Estimated by a model fitted to DFT

{"compound": "wurtzite ZnO", "system": "I_O-H_i pair", "method": "estimated HSE06", "binding energy of the pair in charge state +2 [eV]": -0.43}